Machine-learning estimates, not calculations

Within surrogate r2SCAN+rVV10, P63/mmc Mg(0001) on C2/c SrAl4O7(100) (remark: this method failed a lab check: work of separation) is found to have a work of separation of 0.73 J/m².

Within surrogate r2SCAN+rVV10, Ag(111) (Fm-3m) on BiNbO4(100) (Pnna) (remark: this method failed a lab check: work of separation) is found to have a work of separation of 0.81 J/m².

Sr-terminated orthorhombic perovskite-structured SrHfO3(101) covered by Sc(0001) was studied in surrogate r2SCAN+rVV10 (remark: this method failed a lab check: a work of adhesion's change between two substrates), where its work of separation equals 1.53 J/m².

RuSi(110) (P2_13) on NdPdBi(100) (F-43m) was studied in surrogate r2SCAN+rVV10, where its work of separation equals 2.3 J/m².

NbGa3(101) (I4/mmm) on Cu2MgSiS4(010) (Pmn2_1) was studied in surrogate r2SCAN+rVV10 (remark: this method failed a lab check: work of separation), where its work of separation equals 1.06 J/m².

Cu2HgGeS4(001) (I-42m) on FeP2(101) (Pnnm) was studied in surrogate r2SCAN+rVV10, where its work of separation equals 1.11 J/m².

Within surrogate r2SCAN+rVV10, GdScO3(001) (Pnma) on InGaP2(112) (P-4m2) [zincblende (110)] is found to have a work of separation of 1.55 J/m².

Within surrogate r2SCAN+rVV10, Pm-3m HfIr3(100) on P-62m TaN(11-20) is found to have a work of separation of 3.83 J/m².

Within surrogate r2SCAN+rVV10, VB(010) (Cmcm) on AgInS2(110) (I-42d) (remark: this method failed a lab check: work of separation) is found to have a work of separation of 2.5 J/m².

ZrN(100) (Fm-3m) on ScAlN2(110) (Pmc2_1) [wurtzite (10-10)] was studied in surrogate r2SCAN+rVV10 (remark: this method failed a lab check: work of separation), where its work of separation equals 1.67 J/m².

Fm-3m YSe(100) on P41212 SiO2(100) was studied in surrogate r2SCAN+rVV10 (remark: this method failed a lab check: work of separation), where its work of separation equals 2.45 J/m².

Sn(100) (I4_1/amd) on Co(100) (Fm-3m) was studied in surrogate r2SCAN+rVV10, where its work of separation equals 2.93 J/m².

Cu3Au(100) (Pm-3m) on Y2C3(100) (I-43d) was studied in surrogate r2SCAN+rVV10, where its work of separation equals 2.16 J/m².

Within surrogate r2SCAN+rVV10, Cmcm BaZnOS(110) on P63mc CdS(10-10) is found to have a work of separation of 0.94 J/m².

R-3c Ti2O3(0001) on P63/mmc AgCoO2(0001) was studied in surrogate r2SCAN+rVV10 (remark: this method failed a lab check: work of separation), where its work of separation equals 1.87 J/m².

Pm-3m Ti3AlC(100) on P63/mmc Be(10-11) was studied in surrogate r2SCAN+rVV10, where its work of separation equals 3.09 J/m².

P63/mmc Ti(10-10) on R3m InSe(0001) was studied in surrogate r2SCAN+rVV10 (remark: this method failed a lab check: work of separation), where its work of separation equals 2.3 J/m².

Pt(111) on MgB2(10−11) (aluminium diboride structure) was studied in surrogate r2SCAN+rVV10 (remark: this method has passed no lab check, and failed one on pairs that react), where its work of separation equals 3.9 J/m².

Within surrogate r2SCAN+rVV10, Pm-3m Sr3SnO(100) on Pnma IrSi(011) is found to have a work of separation of 2.26 J/m².

Within surrogate r2SCAN+rVV10, TaN(100) (Fm-3m) on Ni3B(010) (Pnma) is found to have a work of separation of 3.91 J/m².

TaRu(101) (P4/mmm) on ZnSb2O6(100) (P4_2/mnm) was studied in surrogate r2SCAN+rVV10 (remark: this method failed a lab check: work of separation), where its work of separation equals 4.45 J/m².

I-42d AgGaS2(101) on R-3m ScAlCO(10-11) was studied in surrogate r2SCAN+rVV10, where its work of separation equals 1.62 J/m².

Within surrogate r2SCAN+rVV10, Pm-3m TmIn3(110) on I41/amd YVO4(100) (remark: this method failed a lab check: work of separation) is found to have a work of separation of 1.35 J/m².

Nb3B4(101) (Immm) on Sb(01-15) (R-3m) was studied in surrogate r2SCAN+rVV10, where its work of separation equals 2.36 J/m².